formula & method & remark & predicted Tauc optical gap [eV] \\
\hline
amorphous Si65Na15Al11N9 oxide & ML-r2SCAN with HSE06's shift & a learned potential made the glass; this method failed a lab check & 6.41 \\
amorphous Zr42Nb38Ga20 oxide & ML-r2SCAN with HSE06's shift & a learned potential made the glass; this method failed a lab check & 4.39 \\
amorphous 79.3ZrO2-8.7Ta2O5-12HfO2 (mol%) & ML-r2SCAN with HSE06's shift & a learned potential made the glass; this method failed a lab check & 4.94 \\
amorphous 92.6SiO2-5.3B2O3-2.1CaO (mol%) & ML-r2SCAN with HSE06's shift & a learned potential made the glass; this method failed a lab check & 7.93 \\
a-Sb59As4Se37 & ML-r2SCAN with HSE06's shift & a learned potential made the glass; this method failed a lab check & 0.49 \\
amorphous 52HfO2-34SrO-8ZrO2-6SiO2 (mol%) & ML-r2SCAN with HSE06's shift & a learned potential made the glass; this method failed a lab check & 5.51 \\
amorphous Si68Al18Ni14 oxide & ML-r2SCAN with HSE06's shift & a learned potential made the glass; this method failed a lab check & 5.39 \\
amorphous 47.5Ta2O5-19.2Ga2O3-33.3SiO2 (mol%) & ML-r2SCAN with HSE06's shift & a learned potential made the glass; this method failed a lab check & 4.91 \\
amorphous Y85Hf15 oxide & ML-r2SCAN with HSE06's shift & a learned potential made the glass; this method failed a lab check & 5.31 \\
amorphous 70.1SiO2-23.4Sc2O3-6.5P2O5 (mol%) & ML-r2SCAN with HSE06's shift & a learned potential made the glass; this method failed a lab check & 6.17 \\
amorphous As43Ta44Se13 & ML-r2SCAN with HSE06's shift & a learned potential made the glass; this method failed a lab check & 2.19 \\
amorphous Ga35In27Zn20Fe18 oxide & ML-r2SCAN with HSE06's shift & a learned potential made the glass; this method failed a lab check & 2.80 \\
amorphous 74.2SiO2-22.6Al2O3-3.1Lu2O3 (mol%) & ML-r2SCAN with HSE06's shift & a learned potential made the glass; this method failed a lab check & 6.47 \\
a-P29Te44Se27 & ML-r2SCAN with HSE06's shift & a learned potential made the glass; this method failed a lab check & 0.83 \\
amorphous 47.1Al2O3-52.9TiO2 (mol%) & ML-r2SCAN with HSE06's shift & a learned potential made the glass; this method failed a lab check & 4.27 \\
a-Al4Ge6Te62Se28 & ML-r2SCAN with HSE06's shift & a learned potential made the glass; this method failed a lab check & 0.68 \\
amorphous 29Al2O3-54.2HfO2-16.8ZrO2 (mol%) & ML-r2SCAN with HSE06's shift & a learned potential made the glass; this method failed a lab check & 5.54 \\
amorphous 63SrO-37HfO2 (mol%) & ML-r2SCAN with HSE06's shift & a learned potential made the glass; this method failed a lab check & 4.91 \\
a-Si0.81Mg0.19O0.478N0.888 & ML-r2SCAN with HSE06's shift & a learned potential made the glass; this method failed a lab check & 4.91 \\
a-Ga39S26Se35 & ML-r2SCAN with HSE06's shift & a learned potential made the glass; this method failed a lab check & 2.09 \\
amorphous Na47Ta21Ti20Sc12 oxide & ML-r2SCAN with HSE06's shift & a learned potential made the glass; this method failed a lab check & 4.59 \\
amorphous Al62La38 oxide & ML-r2SCAN with HSE06's shift & a learned potential made the glass; this method failed a lab check & 5.87 \\
amorphous 82.4SiO2-10P2O5-7.6Al2O3 (mol%) & ML-r2SCAN with HSE06's shift & a learned potential made the glass; this method failed a lab check & 7.50 \\
amorphous 73.7SiO2-21.1HfO2-5.3P2O5 (mol%) & ML-r2SCAN with HSE06's shift & a learned potential made the glass; this method failed a lab check & 6.51 \\